Estimates for ideal, clean interfaces

ML-predicted r2SCAN+rVV10 run on hexagonal BaAg5 (0001)/cubic RbBr (100) stack (remark: this method failed a lab check: work of separation) finished: work of separation = 0.41 J/m²
ML-predicted r2SCAN+rVV10 run on P4/mmm FePt(101) on P63/mmc Pt2Si3(0001) finished: work of separation = 3.02 J/m²
ML-predicted r2SCAN+rVV10 run on face-centered cubic Ni (100)/2H delafossite AgAlO2 (11-20) stack (remark: this method failed a lab check: work of separation) finished: work of separation = 1.74 J/m²
ML-predicted r2SCAN+rVV10 run on Au (001) bonded to HfN (001) (remark: this method has passed no lab check, and failed one on pairs that react) finished: work of separation = 2.82 J/m²